NaScP2N6 (No. 43) was studied in ML-r2SCAN, where its incompressibility equals 127 GPa.

Within ML-r2SCAN, Th5N (No. 166) is found to have an incompressibility of 64 GPa.

Within ML-r2SCAN+rVV10, BaGaInSe4 (P4/nbm) is found to have an incompressibility of 30.9 GPa.

La4P2N (No. 12) was studied in ML-r2SCAN, where its incompressibility equals 62 GPa.

NbAlSb2 (I-42d) was studied in ML-r2SCAN+rVV10, where its incompressibility equals 91 GPa.

Within ML-r2SCAN, MgMnNi2C (No. 123) is found to have an incompressibility of 148 GPa.

Within ML-r2SCAN, CaIr3 (P3m1) is found to have an incompressibility of 196 GPa.

Zr4Ta3Co6Si3 (No. 1) was studied in ML-r2SCAN, where its incompressibility equals 189 GPa.

Within ML-PBEsol, BeGa2Se4 (No. 121) is found to have an incompressibility of 51.1 GPa.

Within ML-r2SCAN+rVV10, Pb6AgS4 (I4/mmm) is found to have an incompressibility of 50.0 GPa.

Sc4CoSe2P (No. 10) was studied in ML-r2SCAN, where its incompressibility equals 85 GPa.

SrZnBeO3 (No. 9) was studied in ML-r2SCAN, where its incompressibility equals 121 GPa.

Rh6Zn2P (No. 225) was studied in ML-r2SCAN+rVV10, where its incompressibility equals 230 GPa.

Within ML-r2SCAN, Sc2Ge5 (R-3m) is found to have an incompressibility of 83 GPa.

Within ML-r2SCAN, Nb4MoGe3 (No. 140) is found to have an incompressibility of 199 GPa.

Within ML-r2SCAN, AgLaF6 (No. 148) is found to have an incompressibility of 18.9 GPa.